Machine-learning estimates, not calculations

| Compound | Theory | Ideal work of separation (W_sep) [J m-2] |
|---|---|---|
| IrO2(110)/HoS(100) interface | ML-predicted r2SCAN+rVV10 | 3.1 |